Formula & Space group & Case & Functional & E$_{surf}$ [J/m²] \\
\hline
MoNbZn & Fmm2, orthorhombic & (011) surface & ML-r²SCAN+rVV10 & 2.66 \\
RbSe$_{2}$Y & P-3m1, trigonal & (10-11) surface & ML-r²SCAN+rVV10 & 0.55 \\
ordered CoIn$_{0.5}$Al$_{0.5}$ & Fm-3m, cubic & (110) surface & ML-r2SCAN & 1.51 \\
Al$_{2}$CuFe$_{2}$N$_{12}$SbZr$_{6}$ & P2$_{1}$/m, monoclinic & (001) surface & ML-r2SCAN & 0.77 \\